Surrogate-model predictions for known or invented materials:

When the (311) surface of Mo2Ni3P [Fd-3m] is calculated with ML-r2SCAN+rVV10, the γ_surf is 2.82 J/m^2.

We ran ML-r²SCAN on the (012) surface of monoclinic Ti₂CoTe [P2₁/m, No. 11] and found that its γ_surf is 0.91 J/m^2.

We ran ML-r²SCAN on the (10-12) surface of K3Ti8O8N4 [P-3m1] and found that its γ_surf is 0.86 J/m^2.

When the (010) surface of monoclinic CaMoO₄ [P2/c, No. 13] is calculated with ML-r²SCAN, the γ_surf is 0.43 J/m^2.